# Learned estimates of DFT results for known or invented materials (not simulated directly)

With ML-DFT-r2SCAN, we obtain for HgSi2O4 [P3m1] a high-frequency dielectric constant ε∞ (r2SCAN) of 3.4.
Calculations on Cs1 Fe1 S1 Se1 [C2/c, monoclinic] with ML-DFT-HSE06 yield a high-frequency dielectric constant ε∞ of 4.8.
With ML-r2SCAN+U and HSE06, we obtain for Ca2Co(H2P2O7)2·2H2O [P-1] a high-frequency dielectric constant ε∞ of 2.5.
Calculations on N3 Rb1 [I4/mcm, tetragonal] with ML-DFT-r2SCAN yield a high-frequency dielectric constant ε∞ (r2SCAN) of 2.4.
With ML-DFT-r2SCAN, we obtain for Ag2 Ge1 S2 Se2 Zn1 [C2, monoclinic] a high-frequency dielectric constant ε∞ of 7.4.
With ML-r2SCAN+U and HSE06, we obtain for Lu2 O11 Ti2 Zn4 [P2_1, monoclinic] a high-frequency dielectric constant ε∞ of 4.2.
With ML-DFT-HSE06, we obtain for Ge4 Pb3 Sn1 Te8 [R3m, rhombohedral] a high-frequency dielectric constant ε∞ of 30.
Calculations on Ga2 Mn1 O8 Te1 [Cmmm, orthorhombic] with ML-DFT-HSE06 yield a high-frequency dielectric constant ε∞ of 4.9.
With ML-DFT-HSE06, we obtain for S1 Se1 Sn2 [P2_1/m, monoclinic] a high-frequency dielectric constant ε∞ of 13.
Calculations on Sc(NO3)3 [P21/m] with ML-DFT-HSE06 yield a high-frequency dielectric constant ε∞ of 2.5.
With ML-r2SCANh, we obtain for O15 Sr5 Ta4 [P-3c1, trigonal] a high-frequency dielectric constant ε∞ of 4.0.
Calculations on Li5MgZnAs3 [Cm] with ML-DFT-r2SCAN yield a high-frequency dielectric constant ε∞ (r2SCAN) of 7.9.